None of the values below was calculated or measured; each is a machine-learned estimate of what the named method would yield. Some random noise has been added.

Here the best-site segregation energy for substitutional gallium at the interface of HfZn2 on Si(110) (remark: an idealized interface) is given by ML-r²SCAN as -1.39 eV.
For a single sodium interstitial at the plane of contact between Ca5Ge3 and Si(001) (remark: an idealized interface), the segregation energy expected from ML-r²SCAN is -1.0 eV.
Evaluating the minimum segregation energy (interface minus semiconductor interior, at the most favourable site) for one arsenic atom in place of a host Si atom at the buried interface of PtAl2-covered Si(110) (remark: an idealized interface) with ML-r²SCAN gives about -1.1 eV.
According to ML-r²SCAN, the relaxed film-substrate work of separation for ScPO4(100) covered first with 2.6 atoms of zirconium per square nanometre and then with Mo(110) (remark: not checked against measurements) equals 0.7 J/m2.
The ML-HSE06 number for the binding energy (positive if they attract) (between neutral defects) of the S(i)-F(i) complex in anatase TiO2 (I41/amd) is 1.2 eV.
Estimated pair binding energy (energy cost of separating the pair) for neutral pair from neutral constituents for the Pt–Sc complex (Pt_C–Sc_i) in cubic diamond (C) (ML-HSE06): 4.9 eV.
The ML-r²SCAN functional places the segregation energy (final minus initial energy as the dopant leaves the semiconductor interior for the best interface site) for a single tantalum interstitial at the plane of contact between Pt and Si(111) (remark: an idealized interface) at -2.30 eV.
ML-r²SCAN | cobalt at an interstitial site placed at the V3Sn-on-Si(111) interface (remark: an idealized interface) | interfacial segregation energy | -2.5 eV
For the GaS2V cluster in diamond-cubic Ge (remark: all defects neutral), the cumulative binding energy at the ML-HSE06 level of theory is about 4.9 eV.
We report the ML-HSE06 binding energy (positive if they attract) (between neutral defects) for a defect pair of a vanadium-for-silicon substitution and an interstitial lithium atom in zinc-blende Si0.5Ge0.5 (atomically ordered alloy) as 0.75 eV.
Using ML-r²SCAN, we find that the relaxed interfacial work of separation for Zn(0001) on C49-type TiSi2(001) with a sheet density of 2.8e14 boron atoms per cm² trapped beneath the film (remark: not checked against measurements) is about 1.3 J/m2.
When baddeleyite-type ZrO2(-111) covered first with a sheet density of 9.0e14 fluorine atoms per cm² and then with Pb(111) (remark: not checked against measurements) is treated with ML-r²SCAN, the relaxed work of separation (cost per unit area of detaching the film, with the impurity on the more favourable face) is about 0.9 J/m2.
Checked the ML-r2SCAN+rVV10 work of adhesion (energy per area to part the interface into relaxed surfaces, leaving the impurity where the energy is lower) for the Sn(100)/Ga-terminated Ti2GaC(0001) interface with sulfur at 1.00 monolayer coverage (remark: this method has passed no lab check, and failed one on pairs that react) and got 0.8 J/m2.
With the ML-r2SCAN+rVV10 functional, the impurity-modified work of separation for Cu(111) bonded to Zr-terminated ZrB2(0001) with carbon at an areal density of 8.2 nm^-2 in between (remark: this method has passed no lab check, and failed one on pairs that react) works out to 4.0 J/m2.
For the work of separation of the Bi(0001)-on-NiSi(210) interface carrying 2.9 atoms of nitrogen per square nanometre (remark: this method has passed no lab check, and failed one on pairs that react), ML-r2SCAN+rVV10 yields 0.9 J/m2.
